Compound, Space group, Theory, Resistivity at 300 K [μΩ cm]
C2NRe2Ti2, "Pmmm, orthorhombic", ML-r²SCAN, 24.6
CaRhY, "I4mm, tetragonal", ML-PBEsol + SOC, 21.3
Ag3BaGe, "Pmc21, orthorhombic", ML-r²SCAN, 65
ordered ZrSi0.5Ge0.5, "P4/nmm, tetragonal", ML-r²SCAN, 25.9
Nb5N6, P63/mcm, ML-r²SCAN, 149
Ca3Ga2Y2, "Cmcm, orthorhombic", ML-GGA-PBEsol, 116
Ge9Ir6Pd3Pt, "Pnma, orthorhombic", ML-r²SCAN, 42.5
GeMnV, "P-62m, hexagonal", ML-GGA-PBEsol, 158